Formula & Symmetry & System & Theory & Remark & Result \\
\hline
monoclinic Ge$_2$AlTe$_3$ & C2/m & (20$\bar{1}$) face & ML-RPBE & - & adsorption energy of O by RPBE 0.75 eV \\
monoclinic La$_3$Te$_2$SeN & Cc & - & ML-r2SCAN meta-GGA & - & bulk modulus 49.9 GPa \\
Cu24RuBi7O28 & P1 & - & ML-r2SCAN meta-GGA & - & bulk modulus 63 GPa \\
MgAl$_2$Se$_4$(0001) (R$\bar{3}$m)/MoS$_2$(0001) (P6$_3$/mmc) heterointerface & - & - & ML-r²SCAN+rVV10 with HSE06 band edges & - & valence offset (film less substrate) 0.30 eV \\
Cu(001) deposited on Hf-ended orthorhombic perovskite-structured SrHfO$_3$(010) & - & - & ML-r²SCAN+rVV10 with HSE06 band edges & - & electron barrier 2.38 eV \\
orthorhombic B$_2$WO$_6$ & Pbcn & (010) face & ML-r2SCAN meta-GGA & - & ionization energy 8.37 eV \\
Si3Te & P-4m2 & - & ML-r2SCAN meta-GGA & - & mean linear thermal expansion at 300 K 6.8 ppm/K \\
Cs3Sc7Sn3Te15 & Cm & (010) surface & ML-r2SCAN meta-GGA & - & ionization energy 4.55 eV \\
orthorhombic Li$_4$Lu$_3$Zr$_2$H$_3$O$_{12}$ & Fmm2 & - & ML-r²SCANh & - & electronic permittivity 3.41 \\
Ta$_2$C(01$\bar{1}$1) (P$\bar{3}$m1) on TiS$_2$(0001) (P$\bar{3}$m1) & - & - & ML-r²SCAN+rVV10 with HSE06 band edges & this method failed a lab check & electron barrier 0.26 eV \\
CaWB & Pnma & (101) surface & ML-r2SCAN meta-GGA & - & adsorption energy of Cl by r2SCAN -3.08 eV \\
monoclinic CaSeO$_3$ & Cm & - & ML-r²SCAN+rVV10 & - & estimated band gap 4.44 eV \\
amorphous SiO2/HfO2 with an oxide layer of 50% Nd and 50% W & - & - & ML-r2SCAN meta-GGA & a learned potential made the glass; this method failed a lab check; the HfO2 is largely crystalline & threshold shift -0.352 V \\
LiI(100) (Fm$\bar{3}$m)/Sr$_2$PdO$_3$(001) (Immm) heterointerface & - & - & ML-r²SCAN+rVV10 with HSE06 band edges & - & valence offset (film less substrate) -0.59 eV \\
triclinic Ba$_2$SrY$_4$In$_2$O$_{12}$ & P$\bar{1}$ & (121) face & an ML model of the study of adsorption in HSE06+D4 (starting from r²SCAN's structures) & - & adsorption energy of CO by HSE06+D4 -1.00 eV \\
trigonal SrNi$_4$ & P$\bar{3}$ & (0001) face & ML-DFT (PBEsol) & - & surface energy 0.68 J/m2 \\
Sb$_{34}$Se$_{26}$Zn$_{40}$ glass & - & - & ML-r²SCAN+rVV10 & a learned potential made the glass & formation energy -0.31 eV/atom \\
orthorhombic CuGeAsTe & Pmn2$_1$ & neutral $\mathrm{Vac_{Te}}$, Te-rich & ML-r²SCAN+rVV10 & - & defect formation energy 1.77 eV \\
GaAsSb (43.75% Sb)–GaAsSb (56.25% Sb) heterointerface (substrate: InP(001)) & - & - & ML-HSE06+SOC & this method failed a lab check & electron barrier from the first layer into the second 0.09 eV \\
amorphous Ga16Ge13Al60Se11 & - & - & ML-r²SCAN+rVV10 & a learned potential made the glass & formation energy -0.03 eV/atom \\
orthorhombic BaTe$_2$F$_{10}$ & Pbca & - & ML-r²SCAN+rVV10 & - & shear modulus 14.5 GPa \\
hexagonal YB$_2$ & P6/mmm & (11$\bar{2}$1) face & ML-RPBE & - & adsorption energy of OH by RPBE -1.97 eV \\
amorphous Si62Co38 oxide & - & - & ML-r²SCAN with HSE06's shift & a learned potential made the glass; this method failed a lab check & estimated Tauc gap 4.46 eV \\
LaCo3B & Imma & - & ML-r2SCAN meta-GGA & - & estimated band gap 0.00 eV \\